Machine-learning estimates, not calculations

ML-estimated HSE06 run on monoclinic HfO2 (P2_1/c), (Ca_Hf–Ca_Hf) defect complex finished: pair binding energy (energy cost of separating the pair) for Ca_Hf (q = -2) + Ca_Hf (q = 0) → (Ca_Hf-Ca_Hf) (q = -2) = 0.86 eV